Machine-learning estimates for known or invented materials (not calculations).

When cubic LaPt2(100) on top of monoclinic Co2Al9(001) is calculated with ML-r²SCAN+rVV10 (remark: this method failed a lab check), the ideal work of separation (W_sep) is 3.4 J m⁻².
We ran ML-r²SCAN+rVV10 on C15 NdPt2(110) on top of antiperovskite K3OI(100) (remark: this method failed a lab check) and found that its ideal work of separation (W_sep) is 1.9 J m⁻².
We ran ML-r²SCAN+rVV10 on Fm-3m TiN(100) on R-3m PtCoO2(0001) (remark: this method failed a lab check) and found that its ideal work of separation (W_sep) is 4.4 J m⁻².
When cubic Laves phase PrPt2(111) on top of cubic ZrN(100) is calculated with ML-r²SCAN+rVV10 (remark: this method failed a lab check), the ideal work of separation (W_sep) is 2.2 J m⁻².
When trigonal BaMg2Bi2(0001) on top of hexagonal MoTe2(0001) is calculated with ML-r²SCAN+rVV10 (remark: this method failed a lab check), the ideal work of separation (W_sep) is 0.4 J m⁻².
When cubic InP(111)B on top of fcc Cu(100), fit 4 is calculated with ML-r²SCAN+rVV10 (remark: this method failed a lab check), the ideal work of separation (W_sep) is 2.2 J m⁻².
We ran ML-r²SCAN+rVV10 on tetragonal TiAl(101) on top of cubic TiN(100), fit 2 (remark: this method failed a lab check) and found that its ideal work of separation (W_sep) is 2.2 J m⁻².
We ran ML-r²SCAN+rVV10 on Fm-3m Rh(100) on P21/c Ag2SiS3(001) (remark: this method failed a lab check) and found that its ideal work of separation (W_sep) is 2.0 J m⁻².
We ran ML-r²SCAN+rVV10 on antifluorite Na2Te(111) on top of fcc Ag(111) (remark: this method failed a lab check) and found that its ideal work of separation (W_sep) is 0.7 J m⁻².
We ran ML-r²SCAN+rVV10 on monoclinic In2Ge2O7(010) on top of rhombohedral Sr2NI(0001) (remark: this method failed a lab check) and found that its ideal work of separation (W_sep) is 0.4 J m⁻².
When orthorhombic W2C(010) on top of tetragonal AgGaSe2(103), fit 2 is calculated with ML-r²SCAN+rVV10 (remark: this method failed a lab check), the ideal work of separation (W_sep) is 2.5 J m⁻².
We ran ML-r²SCAN+rVV10 on fcc Al(100) on top of rhombohedral IrF3(10-14) (remark: this method failed a lab check) and found that its ideal work of separation (W_sep) is 3.5 J m⁻².